SrDyGa3O7 (Cmm2) by ML-DFT-r2SCAN => electron polaron binding 119 meV
VO(SO4)·6H2O (P-1) by ML-r2SCAN+U => Young's modulus 35.5 GPa
CsCdAlCl6 (Imma) by ML-r2SCAN+SOC => valence spin splitting coefficient α 0.0000 eV Å
Sr3Ca6Te6SeS2 (P-3m1) by ML-r2SCAN+rVV10 => vibrational free energy (298 K) -39 meV/atom
AcAlNpO6 (P312) by ML-DFT-r2SCAN => cohesive energy 6.53 eV/atom
Mn8V3Fe2Pt3 (Pbam) by ML-DFT-r2SCAN => absorption of a small sphere in water (700 to 1350 nm) 4.33 μm²/μm³
Mg2Nb11Ga39O4 (Cmmm) by ML-DFT-r2SCAN => absorption of a small sphere in water (400 to 700 nm) 8.28 μm²/μm³
MnGaCO6 (C2/c), at 300 kelvin by ML-r2SCAN+U => lattice thermal diffusivity 2.61 mm²/s